Fe$_3$La$_7$O$_{13}$Cl (space group R3c, no. 161); ML-r²SCAN+U; modulus of rigidity (G): 46.0 GPa
NaH6TeO6F (space group R3), F vacancy; ML-r²SCAN+rVV10 with HSE06 band edges (remark: further charges may be stable); (0/+1) level relative to the valence band maximum: 3.78 eV
KSrCaYTe4 (space group P2/m); ML-r²SCAN+rVV10; effective mass of a hole (m*$_h$): 0.59 m_e
Ba$_6$Ca$_3$IrRh$_5$O$_{21}$ (space group P$\bar{4}$2m, no. 111); ML-DFT-HSE06; predicted E$_{gap}$: 0.53 eV
YScO$_3$/Ba$_{0.5}$Ca$_{0.5}$Zr$_{0.75}$Ge$_{0.25}$O$_3$ heterojunction, (001) orientation, at the in-plane lattice constant of Ba$_{0.5}$Sr$_{0.5}$Zr$_{0.75}$Hf$_{0.25}$O$_3$; an ML model of a dielectric-dependent hybrid with spin–orbit coupling (remark: this method failed a lab check); CBM of Ba$_{0.5}$Ca$_{0.5}$Zr$_{0.75}$Ge$_{0.25}$O$_3$ relative to YScO$_3$: -1.01 eV
non-crystalline GaAs (atomic ratio Ga:As = 67:33); ML-DFT-HSE06 (remark: a learned potential made the glass); predicted band gap excluding tail states: 1.89 eV
TiV2In (space group P42/mmc), (201) surface; ML-DFT-r2SCAN; DFT-r2SCAN adsorption energy of atomic hydrogen: -1.16 eV
TaLa/a-Al$_2$O$_3$ gate stack; ML-DFT-r2SCAN (remark: a learned potential made the glass; this method failed a lab check); metal gate effective work function: 3.38 eV